Estimated by a model fitted to DFT

## α-Al2O3, Sb at a site normally held by Al in the first coordination shell of the Mg_Al substitutional defect
ML-estimated HSE06 results
remark: shallow levels aren't counted
location of ε(-1/-3) above the valence band edge: 7.33 eV

## Hf0.5Zr0.5O2 in hafnia's polar orthorhombic form, with Hf and Zr in alternate (001) planes, In on Zr's site next to W on Zr's site
ML-predicted HSE06 results
remark: shallow levels aren't counted
E(0/-1) − E_VBM: 3.73 eV

## C in Fd-3m, O substituting for C directly beside substitutional F on the C site
ML-estimated HSE06 results
remark: shallow levels aren't counted
0/-1 thermodynamic level (from VBM): 3.74 eV

## 4H-SiC, N atom at an interstitial site beside a Mg_C substitution
surrogate HSE06 results
remark: shallow levels aren't counted
-1/-2 ionization level above the VBM: 2.97 eV

## α-quartz SiO2, Zn on Si's site next to interstitial Si
ML-estimated HSE06 results
remark: shallow levels aren't counted
transition level above valence band (-1/-2): 6.71 eV

## monoclinic HfO2, Si on the O site beside In in place of one Hf atom
ML-estimated HSE06 results
remark: shallow levels aren't counted
-1/-2 ionization level above the VBM: 3.55 eV

## bixbyite In2O3 in Ia-3, F substituting for O beside Ca at an In site
ML-HSE06 results
remark: shallow levels aren't counted
transition level above valence band (+1/0): 0.33 eV